{"compound": "amorphous Mo64W36", "method": "ML-r2SCAN meta-GGA", "remark": "a learned potential made the glass", "formation energy per atom [eV per atom]": 0.38}
{"compound": "orthorhombic VCoAs", "space_group": "#62", "method": "ML-r2SCAN meta-GGA", "remark": "without LO-TO splitting", "ω_max(Γ) [cm^-1]": 322}
{"compound": "monoclinic FeCrB2O6", "space_group": "#15", "method": "ML-r2SCAN+U", "incompressibility [GPa]": 216}
{"compound": "YSn3/BP(001) metal-semiconductor junction", "method": "ML-r2SCAN meta-GGA", "interfacial energy [J/m^2]": 0.50}
{"compound": "rhombohedral RbSn2(PO4)3", "space_group": "#148", "system": "substitutional F on the O site", "method": "ML-r2SCAN with HSE06 band edges", "remark": "further charges may be stable", "transition level ε(1+/0) measured from the VBM [eV]": 4.54}
{"compound": "tetragonal Ba4TeW3O16", "space_group": "#88", "system": "substitutional La on the Ba site", "method": "ML-HSE06 hybrid DFT", "remark": "further charges may be stable", "transition level ε(1+/0) measured from the VBM [eV]": 4.39}
{"compound": "orthorhombic AlO(NO3)", "space_group": "#62", "system": "diffusion of interstitial Al, ion charge: 2, path: the easiest", "method": "ML-r2SCAN on a learned potential's paths", "diffusion energy barrier [eV]": 1.03}
{"compound": "trigonal Ta3Te2", "space_group": "#164", "method": "ML-DFT (PBEsol)", "incompressibility [GPa]": 55}
{"compound": "monoclinic Na2Sb3Te6", "space_group": "#12", "method": "ML-HSE06 hybrid DFT", "estimated band-gap energy [eV]": 0.00}
{"compound": "monoclinic ordered Bi2Te2.5S0.5", "space_group": "#8", "system": "(001) face", "method": "an ML model of the study of adsorption in HSE06+D4 (starting from r2SCAN's structures)", "energy change on carbon adsorption using the HSE06 hybrid functional with Grimme's D4 dispersion [eV]": 4.72}
{"compound": "Y5Si3/GaSb(110) metal-semiconductor junction", "method": "ML-r2SCAN meta-GGA", "interfacial energy [J/m^2]": -0.56}
{"compound": "tetragonal HgAl2GeSb4", "space_group": "#121", "system": "(001) face, from the bulk band edges", "method": "ML-HSE06 hybrid DFT", "valence band maximum below the vacuum level [eV]": 4.80}
{"compound": "body-centered cubic tantalum", "system": "single aluminum impurity atom", "method": "ML-r2SCAN meta-GGA", "enthalpy of dissolution of the solute from its elemental form [eV]": -0.41}
{"compound": "junction between Ba0.5Ca0.5Zr0.5Hf0.5O3 and BaSnO3, strained to SrZrO3 (001)", "method": "an ML model of a dielectric-dependent hybrid + SOC", "remark": "this method failed a lab check", "conduction band step from Ba0.5Ca0.5Zr0.5Hf0.5O3 to BaSnO3 [eV]": -2.77}
{"compound": "Fm-3m Al(110) on Pm-3m KMgH3(100)", "method": "ML-r2SCAN+rVV10 with HSE06 band edges", "remark": "this method failed a lab check", "Schottky barrier Φn [eV]": 1.15}
{"compound": "a-Si0.55La0.45O1.78", "method": "ML-r2SCAN meta-GGA", "remark": "a learned potential made the glass", "estimated band gap Eg including band-tail states [eV]": 4.56}
{"compound": "TiAl(101) on Li3PO4(110) (lithiophosphate structure)", "method": "ML-r2SCAN+rVV10 with HSE06 band edges", "Schottky barrier Φn [eV]": 3.83}
{"compound": "orthorhombic ordered Ga3Te1.2Se1.8As", "space_group": "#61", "system": "(010) face", "method": "ML-r2SCAN+rVV10", "surface energy σ [J/m^2]": 0.51}
{"compound": "orthorhombic Sc2TeO2", "space_group": "#71", "method": "ML-HSE06 hybrid DFT", "electronic dielectric constant": 6.65}
{"compound": "Br2AuSb", "space_group": "Cmcm", "system": "(011) surface, from the bulk band edges", "method": "ML-HSE06 hybrid DFT", "valence band maximum below the vacuum level [eV]": 6.04}
{"compound": "a-B0.54Si0.39Ti0.07O1.73", "method": "ML-r2SCAN+rVV10", "remark": "a learned potential made the glass", "formation energy per atom [eV per atom]": -2.76}
{"compound": "monoclinic SrNdAlGeO6", "space_group": "#15", "method": "ML-r2SCAN meta-GGA", "electron band mass [m_0]": 0.44}
{"compound": "ML Bi2Te3/As(01-12) interface", "method": "ML-r2SCAN+rVV10 with HSE06 band edges", "remark": "this method failed a lab check", "Schottky barrier Φn [eV]": -0.53}
{"compound": "Ir3Pt8", "space_group": "R-3", "system": "(10-11) surface", "method": "ML-r2SCAN meta-GGA", "DFT-r2SCAN adsorption energy of atomic nitrogen [eV]": -0.19}
{"compound": "GaN(10-10) [P63mc] covered by BN(0001) [P63/mmc]", "method": "ML-r2SCAN+rVV10 with HSE06 band edges", "valence band step from GaN to BN [eV]": -0.18}
{"compound": "In0.75Ga0.25As0.1875P0.8125/In0.25Ga0.75As0.3125P0.6875 on GaP0.875Sb0.125(001)", "method": "ML-HSE06 + SOC", "remark": "this method failed a lab check", "conduction band step from In0.75Ga0.25As0.1875P0.8125 to In0.25Ga0.75As0.3125P0.6875 [eV]": 0.34}
{"compound": "a-Al0.29As0.43Se0.28", "method": "ML-r2SCAN+rVV10", "remark": "a learned potential made the glass", "formation energy per atom [eV per atom]": -0.52}
{"compound": "orthorhombic Sc11Sr9Fe4", "space_group": "#65", "method": "ML-r2SCAN meta-GGA", "Drude plasma frequency [eV]": 1.42}
{"compound": "tetragonal Co4Ga5", "space_group": "#139", "system": "(301) face", "method": "an ML model of the study of adsorption in HSE06+D4 (starting from r2SCAN's structures)", "CO adsorption energy (HSE06+D4) [eV]": -2.14}
{"compound": "GdSb(100) [Fm-3m]/CuAlO2(01-12) [R-3m] interface", "method": "ML-r2SCAN+rVV10", "remark": "this method failed a lab check", "ideal work of separation [J/m^2]": 0.76}
{"compound": "monoclinic germanium ditelluride", "space_group": "#4", "method": "ML-r2SCAN and r2SCAN+rVV10", "electronic dielectric constant": 11.4}
{"compound": "junction between InxGa1−xP (x = 0.4375) and In0.25Ga0.75As0.9375Sb0.0625, strained to Ge (110)", "method": "ML-HSE06 + SOC", "remark": "this method failed a lab check", "conduction band step from In0.4375Ga0.5625P to In0.25Ga0.75As0.9375Sb0.0625 [eV]": -0.39}